Estimates, from a fitted model

ML-estimated forbidden gap [eV]:
ZnSc2S2.69Se1.31 (Fd-3m) | 1.80
Na2In2SiSe6 | 2.64
Tl0.9Ag0.1Se | 0.89
Zn2.71Cd0.29P2 (P42/nmc) | 1.25
Na0.37Li2.63As | 1.83
AgHg2Ga0.95La0.05Te4 | 0.37
La1.98Eu0.02O2S | 4.51
Sn0.1Ge4.9Pb3S10 (P21) | 1.93
TbAuF2 | 2.60
Ba9Fe8O24 | 0.94
Sn0.66Ca0.34S | 1.31
K0.4Na0.4Fe1.6Se2 | 0.72
Si0.3C0.7 | 2.98
KGeNaS3 | 3.13
Sb2Hg2Se3O2 | 1.58
Zn5SnCl6O10 | 3.77
CeNdS3 | 1.34
sodium cobalt silicate (Na2CoSiO4) | 3.68
Sr3Sn2O5F4 | 4.46
Hg0.92Sn0.08Br2 | 3.06
Na5GeSb3 | 0.86
Tb6Mg0.25Si2Hg0.75Se14 | 1.94
La2Y4Zr2S13 | 1.59
Ba0.85Li0.15Au2Te2 | 0.81